Machine-learning estimates, not calculations

{"compound": "MoN(10-10) deposited on ZnGa2O4(100)", "method": "ML-estimated r²SCAN+rVV10", "remark": "this method failed a lab check: work of separation", "separation work [J m-2]": 2.42}
{"compound": "ZrPtGe(100) deposited on Ti5Al2C3(0001)", "method": "ML-estimated r²SCAN+rVV10", "separation work [J m-2]": 4.06}
{"compound": "hexagonal NbN(10-11) deposited on FeCo(110)", "method": "ML-estimated r²SCAN+rVV10", "separation work [J m-2]": 3.99}
{"compound": "Pd2B(010) deposited on TaC(100)", "method": "ML-estimated r²SCAN+rVV10", "separation work [J m-2]": 2.25}
{"compound": "CuAl2(101) deposited on RuB2(100)", "method": "ML-estimated r²SCAN+rVV10", "separation work [J m-2]": 3.26}
{"compound": "Fm-3m Pd(100) on I4/mcm Mo5Si3(100)", "method": "ML-estimated r²SCAN+rVV10", "separation work [J m-2]": 4.59}
{"compound": "TbN(100) deposited on ScTaO4(010)", "method": "ML-estimated r²SCAN+rVV10", "separation work [J m-2]": 1.7}
{"compound": "TiAl(001) deposited on In4Se3(010)", "method": "ML-estimated r²SCAN+rVV10", "remark": "this method failed a lab check: work of separation", "separation work [J m-2]": 2.03}
{"compound": "CoGa(111) deposited on Ni3Sn4(001)", "method": "ML-estimated r²SCAN+rVV10", "separation work [J m-2]": 2.91}
{"compound": "P-3m1 PdTe2(0001) on P4/mmm MnPt(110)", "method": "ML-estimated r²SCAN+rVV10", "separation work [J m-2]": 1.92}
{"compound": "Ru2Si(100) deposited on KSmS2(0001)", "method": "ML-estimated r²SCAN+rVV10", "remark": "this method failed a lab check: work of separation", "separation work [J m-2]": 0.87}
{"compound": "CaS(100) deposited on NaLuS2(10-14)", "method": "ML-estimated r²SCAN+rVV10", "separation work [J m-2]": 1.22}
{"compound": "HfRu(110) deposited on TiW(111) [bcc (111)]", "method": "ML-estimated r²SCAN+rVV10", "separation work [J m-2]": 4.03}
{"compound": "FeNi3(111) deposited on t-ZrO2(101)", "method": "ML-estimated r²SCAN+rVV10", "remark": "this method failed a lab check: work of separation", "separation work [J m-2]": 1.49}
{"compound": "LaSb(100) deposited on ZnF2(100)", "method": "ML-estimated r²SCAN+rVV10", "remark": "this method failed a lab check: work of separation", "separation work [J m-2]": 1.16}
{"compound": "TaN(11-20) (P-62m) deposited on LiPb(11-20)", "method": "ML-estimated r²SCAN+rVV10", "separation work [J m-2]": 1.58}
{"compound": "Cu3Al(021) deposited on CsO(011)", "method": "ML-estimated r²SCAN+rVV10", "remark": "this method failed a lab check: work of separation", "separation work [J m-2]": 0.49}
{"compound": "BaSe3(100) deposited on SnSb2Te4(0001)", "method": "ML-estimated r²SCAN+rVV10", "separation work [J m-2]": 0.33}
{"compound": "Dy(0001) deposited on RbNdS2(10-11)", "method": "ML-estimated r²SCAN+rVV10", "remark": "this method failed a lab check: work of separation", "separation work [J m-2]": 1}
{"compound": "ZrTe3(001) deposited on TaSe3(001)", "method": "ML-estimated r²SCAN+rVV10", "separation work [J m-2]": 0.28}
{"compound": "I41/a BaAu2O4(112) on Fm-3m SrTe(100)", "method": "ML-estimated r²SCAN+rVV10", "separation work [J m-2]": 1.5}
{"compound": "Ag3AsS3(11-20) deposited on Ba2HfS4(110)", "method": "ML-estimated r²SCAN+rVV10", "separation work [J m-2]": 0.81}
{"compound": "Pnma ZrPtGe(100) on I41/amd TiO2(112)", "method": "ML-estimated r²SCAN+rVV10", "remark": "this method failed a lab check: work of separation", "separation work [J m-2]": 2.43}
{"compound": "LaBO3(011) deposited on trigonal GeO2(10-10)", "method": "ML-estimated r²SCAN+rVV10", "separation work [J m-2]": 1.82}